Estimates for ideal, clean interfaces

ML-predicted r²SCAN+rVV10 run on ruthenium(10-10)/HoTl(110) finished: interface separation energy = 3.72 J m⁻²
ML-predicted r²SCAN+rVV10 run on nickel(110)/PdP2O6(010) (remark: this method failed a lab check: work of separation) finished: interface separation energy = 1.1 J m⁻²
ML-predicted r²SCAN+rVV10 run on P63/mmc Zr(10-10) on Im-3m Ta(110) finished: interface separation energy = 4.23 J m⁻²
ML-predicted r²SCAN+rVV10 run on cobalt aluminide (100)/Ni3Sn4(100) finished: interface separation energy = 4.1 J m⁻²
ML-predicted r²SCAN+rVV10 run on zirconium disilicide (001)/rhenium(10-10) finished: interface separation energy = 3.97 J m⁻²
ML-predicted r²SCAN+rVV10 run on dysprosium(0001)/RbDyO2(0001) (remark: this method failed a lab check: work of separation) finished: interface separation energy = 0.42 J m⁻²
ML-predicted r²SCAN+rVV10 run on titanium diboride (10-11)/TiRe(100) finished: interface separation energy = 5.06 J m⁻²
ML-predicted r²SCAN+rVV10 run on Fm-3m BaTe(100) on Cmc21 Rb2Se3(010) finished: interface separation energy = 0.28 J m⁻²
ML-predicted r²SCAN+rVV10 run on tantalum monoboride (111)/zirconium disilicide (001) finished: interface separation energy = 3.74 J m⁻²
ML-predicted r²SCAN+rVV10 run on TiGa3(001)/Sr3P4(110) (remark: this method failed a lab check: work of separation) finished: interface separation energy = 1.42 J m⁻²
ML-predicted r²SCAN+rVV10 run on Ibam Ti6Ge5(010) on R-3m Y2C(0001) finished: interface separation energy = 2.72 J m⁻²
ML-predicted r²SCAN+rVV10 run on ruthenium(0001) coating on Ta-terminated ε-Fe2N-type ditantalum nitride (10−11) (remark: this method has passed no lab check, and failed one on pairs that react) finished: work of interfacial separation per unit area = 5.41 J m⁻²
ML-predicted r²SCAN+rVV10 run on tantalum disilicide (0001)/holmium arsenide (100) finished: interface separation energy = 1.95 J m⁻²
ML-predicted r²SCAN+rVV10 run on tetragonal molybdenum dioxide (101)/magnesium orthogermanate (111) (remark: this method failed a lab check: work of separation) finished: interface separation energy = 3.02 J m⁻²
ML-predicted r²SCAN+rVV10 run on strontium carbonate (101)/rubidium hexachlorotellurate (100) finished: interface separation energy = 0.26 J m⁻²
ML-predicted r²SCAN+rVV10 run on P63/mmc RhTe(10-11) on Im-3m Mo(111) finished: interface separation energy = 3.87 J m⁻²
ML-predicted r²SCAN+rVV10 run on P63/mmc Na3P(0001) on Fm-3m CdF2(111) finished: interface separation energy = 0.76 J m⁻²
ML-predicted r²SCAN+rVV10 run on rhodium monotelluride (10-10)/hafnium(10-11) finished: interface separation energy = 3.47 J m⁻²
ML-predicted r²SCAN+rVV10 run on I-42d MgGeAs2(001) on I4/mmm SnF4(001) finished: interface separation energy = 0.71 J m⁻²
ML-predicted r²SCAN+rVV10 run on nickel carbide (01-12)/copper indium sulfide (101) (remark: this method failed a lab check: work of separation) finished: interface separation energy = 2.35 J m⁻²
ML-predicted r²SCAN+rVV10 run on scandium trialuminide (110)/ilmenite-type calcium stannate (01-12) (remark: this method failed a lab check: work of separation) finished: interface separation energy = 2 J m⁻²
ML-predicted r²SCAN+rVV10 run on hafnium diboride (10-11)/TaRu(101) finished: interface separation energy = 5.19 J m⁻²
ML-predicted r²SCAN+rVV10 run on tungsten disilicide (001)/lead telluride (100) (remark: this method failed a lab check: work of separation) finished: interface separation energy = 1.24 J m⁻²
ML-predicted r²SCAN+rVV10 run on P6/mmm SrAg5(10-10) on P42/mnm MgF2(101) (remark: this method failed a lab check: work of separation) finished: interface separation energy = 0.89 J m⁻²
ML-predicted r²SCAN+rVV10 run on P6/mmm VB2(10-11) on P4/mmm FePt(100) finished: interface separation energy = 4.42 J m⁻²
ML-predicted r²SCAN+rVV10 run on R-3c NaNO3(0001) on R-3 ZnTiO3(0001) finished: interface separation energy = 0.43 J m⁻²
ML-predicted r²SCAN+rVV10 run on P6/mmm MgB2(10-11) on R-3m RbLaSe2(0001) (remark: this method failed a lab check: work of separation) finished: interface separation energy = 0.34 J m⁻²
ML-predicted r²SCAN+rVV10 run on P63/mmc Ru2B3(10-12) on P63/mmc Ti2AlN(10-10) finished: interface separation energy = 3.9 J m⁻²
ML-predicted r²SCAN+rVV10 run on Pmmn Cu3Al(001) on I4/mmm Sm2O2Te(102) (remark: this method failed a lab check: work of separation) finished: interface separation energy = 1.23 J m⁻²
ML-predicted r²SCAN+rVV10 run on P-3m1 Ag2F(01-11) on R-3m KErS2(10-14) (remark: this method failed a lab check: work of separation) finished: interface separation energy = 0.9 J m⁻²
ML-predicted r²SCAN+rVV10 run on I4/mcm TlInSe2(211) on R-3m CaCN2(01-12) finished: interface separation energy = 0.55 J m⁻²
ML-predicted r²SCAN+rVV10 run on I41/amd YSi2(103) on P21/c ZnAs2(010) (remark: this method failed a lab check: work of separation) finished: interface separation energy = 0.69 J m⁻²